Machine-learning estimates

According to ML-r2SCAN, V3CuIr2Ga2Mg in Amm2 has a worst-axis ρ0λ of 55 ×10⁻¹⁶ Ω m².
According to ML-r2SCAN, orthorhombic LaMgIr in Pnma, No. 62 has a worst-axis ρ0λ of 28.5 ×10⁻¹⁶ Ω m².
According to ML-r²SCAN+U, rhombohedral Ni2CuRhO6 in R3, No. 146 has a worst-axis ρ0λ of 63 ×10⁻¹⁶ Ω m².
According to ML-r2SCAN, tetragonal La2Co4CaAs3 in P-4m2, No. 115 has a worst-axis ρ0λ of 89 ×10⁻¹⁶ Ω m².
At the ML-r2SCAN level, trigonal Gd6Hf2Ga9Ge4As3 in P31m, No. 157 shows a worst-axis ρ0λ of 73 ×10⁻¹⁶ Ω m².
According to ML-r²SCAN+rVV10, rhombohedral NAs3 in R-3m, No. 166 has a worst-axis ρ0λ of 143 ×10⁻¹⁶ Ω m².
According to ML-r2SCAN, W2Au2Ga in C2/c has a worst-axis ρ0λ of 36.4 ×10⁻¹⁶ Ω m².
According to ML-r2SCAN, orthorhombic LaTa2N3 in Immm, No. 71 has a worst-axis ρ0λ of 25.0 ×10⁻¹⁶ Ω m².
According to ML-r2SCAN, MgGe in Pnma has a worst-axis ρ0λ of 40.0 ×10⁻¹⁶ Ω m².
According to ML-r2SCAN, tetragonal FeSc9Se2 in P4/mmm, No. 123 has a worst-axis ρ0λ of 47.9 ×10⁻¹⁶ Ω m².
According to ML-r2SCAN, tetragonal V4FeGe in P4/mcc, No. 124 has a worst-axis ρ0λ of 34.1 ×10⁻¹⁶ Ω m².
At the ML-r2SCAN level, MgPd14Si in P4/mmm shows a worst-axis ρ0λ of 11.9 ×10⁻¹⁶ Ω m².
At the ML-r2SCAN level, tetragonal Ni2Ag2Sn2MoAu15 in P4/mmm, No. 123 shows a worst-axis ρ0λ of 19.2 ×10⁻¹⁶ Ω m².
At the ML-r2SCAN level, orthorhombic LaNiCd in Cmcm, No. 63 shows a worst-axis ρ0λ of 21.6 ×10⁻¹⁶ Ω m².
According to ML-r2SCAN, Zr2ZnC in P63/mmc has a worst-axis ρ0λ of 34.6 ×10⁻¹⁶ Ω m².
According to ML-r2SCAN, orthorhombic Ca2NiAg in Cmcm, No. 63 has a worst-axis ρ0λ of 27.3 ×10⁻¹⁶ Ω m².
According to ML-r2SCAN, YbCuP in P-3m1 has a worst-axis ρ0λ of 59 ×10⁻¹⁶ Ω m².
According to ML-r2SCAN, monoclinic NbCr2Ga2 in C2/m, No. 12 has a worst-axis ρ0λ of 48.6 ×10⁻¹⁶ Ω m².
According to ML-r2SCAN, CdRh3Ga2 in P-3m1 has a worst-axis ρ0λ of 22.2 ×10⁻¹⁶ Ω m².
At the ML-r2SCAN level, orthorhombic Te6Ag5Al in Cmmm, No. 65 shows a worst-axis ρ0λ of 36.5 ×10⁻¹⁶ Ω m².
At the ML-r2SCAN level, hexagonal ZrAg5Au5 in P-6m2, No. 187 shows a worst-axis ρ0λ of 21.6 ×10⁻¹⁶ Ω m².
At the ML-r²SCAN+U level, FeTeO2 in R-3m shows a worst-axis ρ0λ of 124 ×10⁻¹⁶ Ω m².
According to ML-r2SCAN, hexagonal HfNi6As4 in P-6m2, No. 187 has a worst-axis ρ0λ of 21.9 ×10⁻¹⁶ Ω m².
According to ML-r2SCAN, Ti2Ni9Ge in P4/mmm has a worst-axis ρ0λ of 77 ×10⁻¹⁶ Ω m².
According to ML-r2SCAN, orthorhombic YCo2NiAs2 in Cmmm, No. 65 has a worst-axis ρ0λ of 22.3 ×10⁻¹⁶ Ω m².
According to ML-r2SCAN, rhombohedral YCo12B6 in R-3m, No. 166 has a worst-axis ρ0λ of 18.8 ×10⁻¹⁶ Ω m².
According to ML-r2SCAN, tetragonal Y2Ga7Ge in P-4m2, No. 115 has a worst-axis ρ0λ of 32.9 ×10⁻¹⁶ Ω m².
At the ML-r2SCAN level, MgTaTi7FePt14 in P63/mmc shows a worst-axis ρ0λ of 35.3 ×10⁻¹⁶ Ω m².
According to ML-r2SCAN, tetragonal Pd2IrSn in P4/mmm, No. 123 has a worst-axis ρ0λ of 12.9 ×10⁻¹⁶ Ω m².
At the ML-r2SCAN level, orthorhombic Zr4Sc4TaTi4N10 in Cmmm, No. 65 shows a worst-axis ρ0λ of 21.5 ×10⁻¹⁶ Ω m².
At the ML-r2SCAN level, tetragonal Ti5Ru4Pd in P4/mmm, No. 123 shows a worst-axis ρ0λ of 25.0 ×10⁻¹⁶ Ω m².
At the ML-r2SCAN level, orthorhombic La4Co3Sc in Pmm2, No. 25 shows a worst-axis ρ0λ of 54 ×10⁻¹⁶ Ω m².